Task: estimate the ML-r2SCAN+rVV10 result for Sc4Te3S3 (Cm).
Answer: predicted dE_g/d ln V 2.88 eV